Hg3ZnSe4 [I-42m]; ML-r2SCAN+rVV10, without spin-orbit coupling, over all directions; electron effective mass 0.050 electron masses
orthorhombic Hg3LaAs3 [Pnma, No. 62]; ML-r²SCAN; electron effective mass 0.167 electron masses
rhombohedral DyCsSeS [R3m, No. 160]; ML-r2SCAN+rVV10, without spin-orbit coupling, over all directions; electron effective mass 0.48 electron masses
monoclinic BiLi7Se2 [C2/m, No. 12]; ML-r²SCAN; electron effective mass 0.34 electron masses
monoclinic NpMnBa2O6 [P2_1, No. 4]; ML-r²SCAN; electron effective mass 7.7 electron masses
tetragonal AlLiO2 [I-42d, No. 122]; ML-r²SCAN; electron effective mass 0.51 electron masses
NiS2O5 [Pbcn]; ML-r2SCAN+U; electron effective mass 8.7 electron masses
monoclinic Rb3Ge2PuS6 [C2/m, No. 12]; ML-r2SCAN+rVV10; electron effective mass 17.7 electron masses
Rb8Ge5O14 [R-3c], carriers: electrons; ML-HSE06 with spin-orbit coupling where it matters, over all directions; electron effective mass 0.44 electron masses
cubic RbTi2P3O12 [P2_13, No. 198]; ML-r²SCAN; electron effective mass 13.6 electron masses
trigonal Sr2SbF [P-3m1, No. 164]; ML-r²SCAN; electron effective mass 0.45 electron masses
AgSr(CrO4)2 [P-1]; ML-r²SCAN; electron effective mass 12.4 electron masses
orthorhombic Pu3Ho2Pb3S12 [Pmc2_1, No. 26]; ML-r²SCAN; electron effective mass 11.0 electron masses
monoclinic ScCuKF6 [C2, No. 5]; ML-r2SCAN+rVV10; electron effective mass 36 electron masses
orthorhombic PrHTe2O6 [Pca2_1, No. 29]; ML-r2SCAN+rVV10; electron effective mass 1.58 electron masses
monoclinic MgLiSi2B18 [C2/m, No. 12]; ML-r²SCAN; electron effective mass 0.62 electron masses